Surrogate-model predictions

C in Fd$\bar{3}$m, interstitial scandium diffusion, diamond-cubic, charge state +3 | surrogate DFT-HSE06 | migration barrier 2.28 eV
C1 Si1 in F$\bar{4}$3m, interstitial rhenium diffusion, 3C, charge state +3 | ML-DFT-HSE06 | migration barrier 2.61 eV
InP in F-43m, Be migration by the interstitial mechanism, zinc-blende, charge 0 | ML-predicted DFT-HSE06 | migration barrier 1.02 eV
Ir in Fm-3m, P migration by the vacancy mechanism, fcc, on Ir's site, paired with a vacancy of Ir | estimated DFT-r2SCAN | migration barrier 1.64 eV
Cd1 Te1 in F$\bar{4}$3m, migration of the $\mathrm{Sc_{Cd}}$–$\mathrm{Va_{Cd}}$ pair, zinc-blende, charge state -1 | ML-estimated DFT-r2SCAN | migration barrier 1.19 eV
N4 Si3 in P6$_3$/m, interstitial silver diffusion, β-phase, charge state +2 | surrogate DFT-r2SCAN | migration barrier 0.14 eV
As1 B1 in F$\bar{4}$3m, interstitial tantalum diffusion, zinc-blende, charge state +3 | estimated DFT-r2SCAN | migration barrier 2.52 eV
Ge in Fd$\bar{3}$m, migration of the $\mathrm{Si_{Ge}}$–$\mathrm{Va_{Ge}}$ pair, diamond-cubic, charge state -2 | ML-estimated DFT-HSE06 | migration barrier 1.2 eV
Cu2 O1 in Pn$\bar{3}$m, interstitial cobalt diffusion, cuprite, charge state +2 | ML-estimated DFT-r2SCAN | migration barrier 0.53 eV
N2 O1 Si2 in Cmc2$_1$, interstitial helium diffusion, orthorhombic, charge state -2 | ML-DFT-r2SCAN | migration barrier 0.8 eV
Al1 As1 in F$\bar{4}$3m, migration of the $\mathrm{Si_{Al}}$–$\mathrm{Va_{Al}}$ pair, zinc-blende, charge state -2 | ML-predicted DFT-r2SCAN | migration barrier 2.2 eV
O3 Y2 in Ia$\bar{3}$, migration of the $\mathrm{Lu_{Y}}$–$\mathrm{Va_{Y}}$ pair, bixbyite, charge state -3 | ML-predicted DFT-r2SCAN | migration barrier 2.92 eV